All results below come from a machine-learned surrogate that estimates what the named method would give; none is a calculation or measurement. Some random noise has been added.

When a pair of adjacent defects in tetragonal SrTiO3 comprising W at an interstitial site and one Hf atom in an interstitial position is treated with estimated HSE06, the neutral binding energy (referenced to the two isolated neutral defects, positive if pairing is favoured) is about 0.6 eV.
The dopant segregation energy (positive if the dopant prefers the semiconductor interior to every interface site) obtained with estimated r2SCAN for a single N interstitial at the interface of Ta5B6 on Si(110) (remark: an idealized interface) is -1.5 eV.
If you need the pair binding energy for the 1NN complex of B occupying one Zn site with interstitial Ta in ZnO (remark: all defects neutral), estimated HSE06 gives 0.39 eV.
In estimated r2SCAN, the segregation energy (best interface site versus semiconductor bulk, negative values favour pile-up) associated with an extra Pd atom between lattice sites at the interface between RhSi and Si(110) (remark: an idealized interface) is -1.6 eV.
The estimated HSE06 result for the binding energy (cost of moving the two defects far apart, all species neutral) of ZnS containing a single As atom replacing S and As at a site normally held by S as nearest neighbours is 0.9 eV.
We report the estimated HSE06 binding energy (energy released when two neutral defects form a neutral pair) for substitutional Hf with an interstitial Cl atom as its nearest neighbour in Ge (Fd-3m) as 1.3 eV.
